Estimates for ideal, clean interfaces

formula & functional & remark & interfacial work of separation [J/m^2] \\
\hline
dititanium carbide (111) on SrMg(111) & surrogate r2SCAN+rVV10 & - & 2.4 \\
gold(001) on top of PdCoO$_{2}$(01$\bar{1}$2) & surrogate r2SCAN+rVV10 & this method has passed no lab check, and failed one on pairs that react & 1.56 \\
dysprosium dihydride (111) on indium(101) & surrogate r2SCAN+rVV10 & - & 1.41 \\
hexagonal cobalt(0001) on barium hexafluorogermanate (11$\bar{2}$0) & surrogate r2SCAN+rVV10 & this method failed a lab check: work of separation & 0.4 \\
I41md NbAs(001) on P42/mnm MgF2(100) & surrogate r2SCAN+rVV10 & this method failed a lab check: work of separation & 0.82 \\
tantalum hemicarbide (10$\bar{1}$0) on LaPd$_{3}$(110) & surrogate r2SCAN+rVV10 & - & 4.29 \\
titanium aluminide (110) on bcc tungsten(110) & surrogate r2SCAN+rVV10 & - & 4.47 \\
Hf$_{2}$Ge(112) on hafnium ditelluride (0001) & surrogate r2SCAN+rVV10 & - & 1.2 \\
Fd-3m ScNi2(111) on P4/mmm TiAl(001) & surrogate r2SCAN+rVV10 & - & 4.7 \\
silver(111) on aluminum niobate (110) & surrogate r2SCAN+rVV10 & this method failed a lab check: work of separation & 0.68 \\
R-3c LaCuO3(01-12) on P-421c Pd4Se(001) & surrogate r2SCAN+rVV10 & - & 2.45 \\
thorium monophosphide (100) on tellurium dioxide (101) & surrogate r2SCAN+rVV10 & this method failed a lab check: work of separation & 2.12 \\
Pnma PdGe(111) on Fm-3m Rb2O(100) & surrogate r2SCAN+rVV10 & this method failed a lab check: work of separation & 0.61 \\
sodium(110) on top of N-terminated molybdenum mononitride (11$\bar{2}$0) & surrogate r2SCAN+rVV10 & this method has passed no lab check, and failed one on pairs that react & 1.49 \\
gadolinium aluminate (001) on bismuth germanate (110) & surrogate r2SCAN+rVV10 & - & 1.9 \\
dinickel germanide (101) on hexagonal niobium nitride (10$\bar{1}$1) & surrogate r2SCAN+rVV10 & - & 3.55 \\